As for Mo3Pb6Se4O20, its ML-estimated atomic volume is 15.61 Å³. As for Ni3Pb (#223), its ML-estimated atomic volume is 13.52 Å³.